At the ML-r2SCAN+rVV10 with HSE06 band edges level, a film of K(110) on baddeleyite-type HfO2(−111) shows an n-type Schottky barrier of 0.71 eV.
According to ML-r2SCAN meta-GGA, Cu4Nd3Sn4 [Immm] has an enthalpy of formation of -0.60 eV per atom.
At the ML-HSE06 hybrid DFT level, CrNi5O24Rb6 [R3] shows a predicted energy band gap of 2.57 eV.
According to ML-r2SCAN meta-GGA, the (001) surface of CuRh3 [C2/m] has a workfunction of 4.74 eV.
At the ML-r2SCAN+rVV10 with HSE06 band edges level, Hf5Al3N(10-10) [P6_3/mcm]/Ca2ZnN2(001) [I4/mmm] (remark: this method failed a lab check) shows an n-type Schottky barrier of 0.50 eV.
According to ML-r2SCAN+rVV10 with HSE06 band edges, NbC(100)/1L GaSe (remark: this method failed a lab check) has an n-type Schottky barrier of 0.38 eV.
According to ML-BEEF-vdW, on RPBE's structures, Al5Se2Zr (114) [I4/mmm] has a ΔE_CO* (BEEF-vdW) of -0.85 eV.
At the ML-r2SCAN+rVV10 with HSE06 band edges level, PdTe2(0001) [P-3m1]/CuInS2(103) [I-42d] (remark: this method failed a lab check) shows an n-type Schottky barrier of 0.48 eV.
At the ML-r2SCAN+rVV10 level, amorphous silicon niobium oxynitride (Nb/(Si+Nb) = 0.2, N/(N+O) = 0.95) (remark: a learned potential made the glass) shows a tensile modulus of 210 GPa.
At the ML-r2SCAN+rVV10 with HSE06 band edges level, Mo5Ge3(101) [I4/mcm]/Li2O(111) [Fm-3m], coincidence cell 2 (remark: this method failed a lab check) shows an n-type Schottky barrier of 3.58 eV.
At the ML-r2SCAN+rVV10 level, a two-layer NbF4 slab (remark: this method failed a lab check) shows a W_sep of 0.428 J/m2.
At the ML-r2SCAN+rVV10 level, amorphous Ti0.72Hf0.16Zr0.12O2 (remark: a learned potential made the glass) shows a material density of 5.12 g/cm³.
According to ML-r2SCAN+rVV10, monolayer Bi2Te3 on Ru(10-11) has an unrelaxed work of adhesion of 2.98 J/m2.
According to ML-r2SCAN+rVV10, CCa7La4 [P1] has an enthalpy of formation of -0.01 eV per atom.
According to ML-HSE06 hybrid DFT, the (011) surface of Ca16Zr15VO48 [P-1] (from the bulk band edges) has an IP of 5.31 eV.
According to ML-r2SCAN+U, Al2FeO10P2 [Cmm2] (at 300 kelvin) has an isotopically pure lattice thermal conductivity of 2.47 W/m-K.